ML α-In2Se3 (octahedral In down)/Ru(10-10) was studied in ML-r²SCAN+rVV10 with HSE06 band edges (remark: this method failed a lab check), where its n-type Schottky barrier equals 0.0 eV.
Within ML-r²SCAN+rVV10 with HSE06 band edges, ML BiOCl/VTe2 (remark: this method failed a lab check) is found to have an n-type Schottky barrier of 0.2 eV.